Neural-network predictions (not first-principles results).

When K<sub>6</sub>H<sub>4</sub>S in Cmcm is calculated with ML-r2SCAN+rVV10, the average electron effective mass is 0.93 m_0. We ran ML-r2SCAN+rVV10 on BiInSe3 in P21/m and found that its average electron effective mass is 0.28 m_0. We ran ML-r2SCAN+rVV10 on NaAlZr2N4 in C2/m and found that its average electron effective mass is 0.62 m_0. We ran ML-r2SCAN meta-GGA on the cesium lutetium copper sulfide CsLu<sub>2</sub>CuS<sub>4</sub> in Cmcm and found that its average electron effective mass is 0.61 m_0. When Ba2Sr(BO3)2 in R-3m is calculated with ML-r2SCAN meta-GGA, the average electron effective mass is 0.53 m_0. When CsTaW<sub>6</sub>SbO<sub>24</sub>(NO<sub>2</sub>) in P1 is calculated with ML-r2SCAN+U, the average electron effective mass is 1.06 m_0. When the radium manganese osmium oxide RaMnOsO<sub>6</sub> in C2 is calculated with ML-r2SCAN+U, the average electron effective mass is 5.4 m_0. We ran ML-r2SCAN+rVV10 on the strontium plutonium telluride SrPuTe<sub>3</sub> in C2/m and found that its average electron effective mass is 9.8 m_0. We ran ML-r2SCAN+rVV10 on Ba4TeOS2 in P2/m and found that its average electron effective mass is 0.51 m_0. When the thallium lanthanum cerium oxide Tl<sub>3</sub>La<sub>2</sub>CeO<sub>6</sub> in C2/m is calculated with ML-r2SCAN+U, the average electron effective mass is 0.58 m_0. When BH<sub>11</sub>C<sub>10</sub>Se<sub>5</sub>N<sub>2</sub>F<sub>2</sub> in P1 is calculated with ML-r2SCAN+rVV10, the average electron effective mass is 2.47 m_0. When Sn<sub>3</sub>Ge<sub>8</sub>VTe<sub>12</sub> in Cm is calculated with ML-r2SCAN+rVV10, the average electron effective mass is 0.43 m_0. We ran ML-r2SCAN meta-GGA on the rubidium sodium silver phosphide RbNa<sub>2</sub>Ag<sub>3</sub>P<sub>2</sub> in R-3m and found that its average electron effective mass is 0.231 m_0. We ran ML-r2SCAN+U on Sr3MnFe2O8 in P-3m1 and found that its average electron effective mass is 2.65 m_0. When the potassium thallium indium chloride KTl<sub>2</sub>InCl<sub>6</sub> in R-3 is calculated with ML-r2SCAN+rVV10, the average electron effective mass is 1.11 m_0. We ran ML-r2SCAN meta-GGA on the francium thallium magnesium fluoride FrTl<sub>2</sub>MgF<sub>5</sub> in Immm and found that its average electron effective mass is 0.61 m_0. When the copper tin protactinium oxide CuSn<sub>2</sub>PaO<sub>8</sub> in I-4m2 is calculated with ML-r2SCAN+U, the average electron effective mass is 4.0 m_0. We ran ML-r2SCAN+U on KCeP4O12 in P21/c and found that its average electron effective mass is 48 m_0. When Te7H14Au2Sr6OS2 in P-1 is calculated with ML-r2SCAN+rVV10, the average electron effective mass is 0.43 m_0. We ran ML-r2SCAN+U on ZnFe<sub>2</sub>CuNi<sub>12</sub>O<sub>16</sub> in P-1 and found that its average electron effective mass is 4.2 m_0. We ran ML-r2SCAN meta-GGA on Ag<sub>2</sub>ThTeS<sub>2</sub> in C2/m and found that its average electron effective mass is 0.98 m_0. We ran ML-r2SCAN meta-GGA on CaLa<sub>7</sub>Bi<sub>7</sub>TeO<sub>32</sub> in P2 and found that its average electron effective mass is 0.63 m_0. We ran ML-r2SCAN meta-GGA on Ba2CdPoO6 in Fm-3m and found that its average electron effective mass is 0.183 m_0. We ran ML-r2SCAN meta-GGA on the strontium hafnium zirconium oxide Sr<sub>4</sub>HfZr<sub>3</sub>O<sub>12</sub> in Pm and found that its average electron effective mass is 0.77 m_0. We ran ML-r2SCAN meta-GGA on BaBiO(BO<sub>3</sub>) in C2/m and found that its average electron effective mass is 0.92 m_0. We ran ML-HSE06 with spin-orbit coupling where it matters, over all directions on CdSi4O9 in P21 (carriers: electrons) and found that its average electron effective mass is 0.57 m_0. We ran ML-r2SCAN meta-GGA on YNpTl<sub>2</sub>Cu<sub>2</sub>S<sub>6</sub> in P-1 and found that its average electron effective mass is 6.8 m_0. We ran ML-r2SCAN+rVV10 on Cs<sub>6</sub>Gd<sub>2</sub>GeSe<sub>3</sub>S<sub>7</sub> in P-1 and found that its average electron effective mass is 1.77 m_0. We ran ML-r2SCAN meta-GGA on FrLiSeO<sub>4</sub> in Pnma and found that its average electron effective mass is 0.54 m_0. We ran ML-r2SCAN meta-GGA on RbClO3 in Pnma and found that its average electron effective mass is 3.2 m_0. We ran ML-r2SCAN+U on MgLuMnFeO<sub>6</sub> in Cm and found that its average electron effective mass is 2.8 m_0. When Cs<sub>4</sub>RbInRhCl<sub>11</sub> in Cc is calculated with ML-r2SCAN+rVV10, the average electron effective mass is 4.3 m_0.